Surrogate-model predictions

[ML-estimated r²SCAN+rVV10] P63/mmc WSe2(0001) on R-3m KNdS2(10-14): work of separation = 0.3 J/m²
[ML-estimated r²SCAN+rVV10] film of P4/mbm Ta₃B₂ (100) on P2₁/m TaSe₃ (001): work of separation = 2.11 J/m²
[ML-estimated r²SCAN+rVV10] film of P6₃/mmc TaS₂ (0001) on I4/mcm Ta₂Si (112): work of separation = 2.57 J/m²
[ML-estimated r²SCAN+rVV10] film of I4₁md NbP (001) on Pm3̄n Nb₃Ge (100): work of separation = 4.36 J/m²
[ML-estimated r²SCAN+rVV10] film of Cmc2₁ Ag₅SbS₄ (110) on P2₁/c Ba₂Bi₂O₅ (101̄): work of separation = 0.58 J/m²
[ML-estimated r²SCAN+rVV10] film of Fd3̄m NdMg₂ (111) on Fm3̄m YH₂ (111): work of separation = 1.45 J/m²
[ML-estimated r²SCAN+rVV10] film of Cmcm BaZnOS (011) on R3̄m NaInSe₂ (011̄2): work of separation = 0.56 J/m²
[ML-estimated r²SCAN+rVV10] Pnma ZrGe(110) on Fd-3m Fe3O4(100): work of separation = 1.92 J/m²
[ML-estimated r²SCAN+rVV10] film of P6/mmm SrAg₅ (101̄0) on C2/m NbSb₂ (201̄): work of separation = 1.81 J/m²
[ML-estimated r²SCAN+rVV10] I41/amd Mg2NF(001) on Fm-3m PbSe(100): work of separation = 1.11 J/m²
[ML-estimated r²SCAN+rVV10] film of R3̄m RbNdSe₂ (0001) on C2/c YNbO₄ (010): work of separation = 0.27 J/m²
[ML-estimated r²SCAN+rVV10] film of Aem2 Ta₃S₂ (010) on Pnnm Pd₂B (110): work of separation = 0.92 J/m²
[ML-estimated r²SCAN+rVV10] film of I4/mmm TaNi₂ (112) on Fm3̄m ScSb (100): work of separation = 2.44 J/m²
[ML-estimated r²SCAN+rVV10] film of R3̄m Sb (0001) on P4/nmm BiOF (001) (remark: this method failed a lab check: work of separation): work of separation = 0.28 J/m²
[ML-estimated r²SCAN+rVV10] P6/mmm LaGa2(10-12) on Pm-3m TmAu(111): work of separation = 2.29 J/m²
[ML-estimated r²SCAN+rVV10] film of Fm3̄m VN (100) on P3̄m1 CaZn₂As₂ (0001) (remark: this method failed a lab check: work of separation): work of separation = 1.07 J/m²
[ML-estimated r²SCAN+rVV10] film of Pmn2₁ WTe₂ (001) on Cmcm Ca₃VN₃ (001) (remark: this method failed a lab check: work of separation): work of separation = 0.87 J/m²
[ML-estimated r²SCAN+rVV10] film of Pm3̄n Cr₃Si (110) on F4̄3m CdTe (100) (remark: this method failed a lab check: work of separation): work of separation = 2.57 J/m²
[ML-estimated r²SCAN+rVV10] film of P6₃/mmc Zr (101̄0) on P3̄1c Ti₃O (101̄0): work of separation = 3.87 J/m²
[ML-estimated r²SCAN+rVV10] TaN-terminated Ta₂N (1̄21̄1)–Pd (111) interface (remark: this method has passed no lab check, and failed one on pairs that react): work of separation = 4.57 J/m²
[ML-estimated r²SCAN+rVV10] film of R3̄ ZnSnF₆ (112̄0) on I4₁/amd ScPO₄ (110): work of separation = 1.04 J/m²
[ML-estimated r²SCAN+rVV10] film of P4/nmm PaAs₂ (001) on P3̄m1 Ta₂C (0001): work of separation = 3.41 J/m²
[ML-estimated r²SCAN+rVV10] P6/mmm YSi2(10-11) on P6/mmm TiB2(0001): work of separation = 3.96 J/m²
[ML-estimated r²SCAN+rVV10] film of R3̄m B₆P (101̄1) on P3m1 CuScS₂ (112̄0): work of separation = 1.99 J/m²